Predictions of a model fitted to DFT for possibly hypothetical materials (not calculations):

| Formula | Symmetry | Method | r.m.s. Fermi speed [×10⁵ m/s] |
|---|---|---|---|
| CaTaGe3 | P6_3/mmc | ML-r²SCAN | 6.0 |
| Y2Re3SiGe7C | P6_3/mmc | ML-r²SCAN | 3.9 |
| Ca2La3Bi2SN | Pc | ML-r2SCAN+rVV10 | 3.0 |
| Na8Sn3 | R-3m | ML-r²SCAN | 4.1 |
| NaBi2 | Cmmm | ML-r2SCAN+rVV10 | 12 |
| Hf2TaTe6 | C2/m | ML-r2SCAN+rVV10 | 4.8 |
| SmCuBi2 | I4/mmm | ML-r²SCAN | 9 |
| Zr3InFe2N2 | C2/m | ML-r²SCAN | 2.7 |
| HfW7 | P4/mmm | ML-r²SCAN | 7.6 |
| HfTi4Sb3 | P4/mmm | ML-r²SCAN | 2.7 |
| BaZr3B24 | Pm-3m | ML-r2SCAN+rVV10 | 8 |
| LaAuGe3 | I4mm | ML-r²SCAN | 8 |
| Ba5Ca10Ga3Pd6 | Pmma | ML-r²SCAN | 2.3 |
| CoNi2ZrN | P4/mmm | ML-r²SCAN | 3.2 |
| Ba3Al2CoGePd8 | P-1 | ML-r²SCAN | 3.4 |
| Zr3Pd7As4 | C2/m | ML-r²SCAN | 2.7 |
| Pd4InZn3 | R3 | ML-r²SCAN | 7.5 |
| La2Pt9Bi | P4/mmm | ML-r²SCAN | 3.5 |
| Hf4Sc3 | I4/mmm | ML-r²SCAN | 2.8 |
| HfGa3In2C2 | P3m1 | ML-r²SCAN | 9 |
| Mg2TiPt3Ga4 | P-4m2 | ML-r²SCAN | 5.2 |
| ScMn2Nb9 | P4/mmm | ML-r²SCAN | 2.9 |
| Sr2Y3Mg4 | P21/c | ML-r²SCAN | 2.1 |
| CaPd2As2 | P4/mmm | ML-r²SCAN | 7.1 |